crystal	space group	case	functional	remark	result
Er3CN4	Cmmm	-	ML-r²SCAN	-	shear modulus 84 GPa
amorphous Hf60Si30Sr10 oxynitride with 47% N	-	-	ML-r²SCAN	a learned potential made the glass	static dielectric constant 17
GaSrGe3	P21/m	(100) face	ML-r²SCAN	-	surface energy 0.6 J/m²
NpCeNa2C4	P2/m	-	ML-r²SCAN	-	energy of formation -0.1 eV per atom
Zr2SeS3	C2/m	F on S's site, in the growth that favours it most	ML-r²SCAN+rVV10 with HSE06 band edges	further charges may be stable	formation energy with Fermi level in mid gap 0.2 eV
amorphous Si50B37Al13 oxynitride with 34% N	-	-	ML-r²SCAN+rVV10	a learned potential made the glass	density 2.4 g/cm³
Ag2SeS2	Cmc21	-	ML-r²SCAN+rVV10	-	mean electron mass 0.4 electron masses
Na2Te(111) (Fm-3m) covered by AlN(10-10) (P63mc)	-	-	ML-r²SCAN+rVV10	this method failed a lab check	work of separation 0.7 J/m²
Cs2BiSbTe4	P2/m	-	ML-r²SCAN+rVV10	-	shear modulus 16 GPa
Sc2As3	C2/m	-	ML-r²SCAN	-	plasma frequency 3.0 eV
InPb2TlSe4	Cmmm	-	ML-r²SCAN	-	electronic permittivity 14
BeRbB3O6	P21212	(010) face	ML-r²SCAN+rVV10	-	surface energy 0.7 J/m²
W15Rh10Mo3Hf2	P21/m	-	ML-r²SCAN	-	estimated band gap 0.0 eV
ordered SnTe0.5S0.5	Pmc21	-	ML-r²SCAN+rVV10	-	hole mass 0.31 m_e
4H-SiC with an a-Zr0.6Sn0.4O2 overlayer	-	-	ML-r²SCAN with hybrid band edges	a learned potential made the glass; this method failed a lab check	electron barrier -0.5 eV
Al0.4375In0.5625P/AlP0.5As0.5 heterojunction on a (110) Ge0.96875Sn0.03125 substrate	-	-	ML-HSE06+SOC	this method failed a lab check	hole barrier from the first layer into the second 0.0 eV
pyrochlore Sn2Eu2O7	-	-	ML-HSE06	-	electronic permittivity 4.0
SnRhV	P-62m	(10-10) face	ML-r²SCAN	-	surface energy 1.5 J/m²
ZnBa35O36	Amm2	-	ML-r²SCAN	-	shear modulus 31 GPa
SnInSiP	Cc	-	ML-r²SCAN	-	electronic permittivity by r2SCAN 14
MnZnSrF6	I422	-	ML-r²SCAN+U	-	mean electron mass 0.5 electron masses
ZrO2(110) (Pca21)/CdAs2(110) (I4122)	-	-	ML-r²SCAN+rVV10 with HSE06 band edges	-	valence offset (film less substrate) -3.2 eV
CaMnDySi2	I-4m2	-	ML-r²SCAN	-	resistivity at 300 K 57 μΩ cm
Ir3Si2	Cmcm	-	ML-r²SCAN	-	energy of formation -0.6 eV per atom
Ca2Nb2O7(110) (Fd-3m)/Ga7Te10(01-12) (R32)	-	-	ML-r²SCAN+rVV10 with HSE06 band edges	-	valence offset (film less substrate) -1.9 eV
4H-SiC(000-1)–Ni2Ga3 interface	-	-	ML-r²SCAN with HSE06 band edges	this method failed a lab check	electron barrier 1.5 eV
GeSi2	Fd-3m	-	ML-r²SCAN, quasi-harmonic to first order	-	mean linear thermal expansion at 300 K by r2SCAN 4 10⁻⁶/K
GeF2	P212121	(001) surface, from the bulk band edges	ML-HSE06	-	ionization potential 7.2 eV
Sr0.5Ba0.5TiO3/SrTiO3 heterojunction on a (001) KTaO3 substrate	-	-	an ML model of a dielectric-dependent hybrid+SOC	this method failed a lab check	electron barrier from the first layer into the second 0.1 eV
A15 W	-	isolated Co impurity	ML-r²SCAN	-	heat of solution from its element 0.8 eV
a-HfO2 covered by OsPt	-	-	ML-r²SCAN	a learned potential made the glass	unrelaxed work of separation 1.7 J/m²
WPt2PdAl2	P4/mmm	-	ML-r²SCAN, quasi-harmonic to first order	-	mean linear thermal expansion at 300 K by r2SCAN 9 10⁻⁶/K